These calculated values have been blurred a little, so none is exact

approximate HSE06 gives Zn substituting for Ga beside Zn in place of one Ga atom in CuAu-I ordered InGaAs2 (P-4m2) (an ordered alloy) a stabilization energy of the pair in Zn_Ga(-1) + Zn_Ga(-1) → Zn_Ga–Zn_Ga(-2) of 0.06 eV.